SnCo<sub>2</sub>Y<sub>6</sub>Yb<sub>2</sub>Ge<sub>3</sub> [#38] | ML-DFT (r2SCAN) | energy of formation: -0.64 eV per atom
TiAl(101) on MoO2(010) (tugarinovite structure) | ML-r²SCAN+rVV10 (remark: this method failed a lab check) | work of separation: 3.31 J/m²
YAlGe [P63/mmc], neutral Al vacancy, Al-rich | ML-DFT (r2SCAN) | defect formation energy: -0.09 eV
CsKPd3Se4 [R-3c] | ML-DFT (r2SCAN) | hole mass: 1.87 m_e
In3NbO6 [R-3] | ML-r²SCANh | estimated band gap: 1.56 eV
Ni<sub>7</sub>Ca<sub>2</sub>F<sub>18</sub> [#2] | ML-DFT (r2SCAN) | hole mass: 18.7 m_e
ZnBe2Te3 [Cc] | ML-r²SCANh | static permittivity: 8.7
Ba<sub>3</sub>LiSi<sub>2</sub>N<sub>5</sub> [#15] | ML-DFT (r2SCAN) | estimated band gap: 2.20 eV
CsCa(TeO3)F [P3] | ML-DFT (r2SCAN) | hole mass: 4.3 m_e
PdCoMn [#12] | ML-DFT (r2SCAN) | estimated band gap: 0.00 eV
hexagonal MgB<sub>2</sub>(0001) contact to cubic GaAs(110), coincidence cell 2 | ML-r²SCAN+rVV10 with HSE06 band edges (remark: this method failed a lab check) | electron barrier: 0.56 eV
CrO<sub>3</sub> (chromium trioxide) [#62], N at the O position | ML-hybrid DFT (HSE06) (remark: further charges may be stable) | transition level above valence band (+1/0): 1.47 eV
NbTaBa<sub>2</sub>F<sub>14</sub> [#62], W at the Ta position, in the growth regime where the defect forms most readily | ML-r²SCAN with HSE06 band edges (remark: further charges may be stable) | formation energy with Fermi level in mid gap: -0.92 eV
amorphous Al61Si39 oxynitride with 46% N | ML-r²SCAN+rVV10 (remark: a learned potential made the glass) | formation energy: -2.19 eV/atom
YB12 on Ge(001) | ML-DFT (r2SCAN) | interface energy: 1.55 J/m²
Sc15Cu2SbSe26S [P4/mmm] | ML-hybrid DFT (HSE06) | estimated band gap: 0.00 eV
amorphous Ta63Ni29Hf8 oxide | ML-DFT (r2SCAN) (remark: a learned potential made the glass) | static dielectric constant: 17.6
BaTi<sub>3</sub>O<sub>7</sub> (barium trititanate) [#11], vacant O site, in the growth regime where the defect forms most readily | ML-r²SCAN with HSE06 band edges (remark: further charges may be stable) | formation energy with Fermi level in mid gap: -2.02 eV
Mg2CdSe3 [P63mc] | ML-r²SCAN+rVV10 | mean lattice thermal conductivity with one isotope of each element at 300 K by the Boltzmann equation in r2SCAN: 7.5 W/(m K)
Cu<sub>2</sub>TaSrAs<sub>3</sub> [#146], (02-21) facet | ML-r²SCAN+rVV10 | surface energy: 0.79 J/m²
Zn3CrO6 [Cmc21], neutral Cr vacancy, Cr-rich | ML-DFT (r2SCAN) | defect formation energy: 10.56 eV
C10H10Cl3MgV2O [P-1] | ML-r²SCAN+rVV10 | mean electron mass: 16.4 electron masses
HoB<sub>12</sub> (holmium dodecaboride) [#225] | ML-DFT (r2SCAN) (remark: 4f levels left out) | estimated band gap: 0.00 eV
MgCa<sub>3</sub>O [#221] | ML-DFT (r2SCAN) | energy of formation: -1.27 eV per atom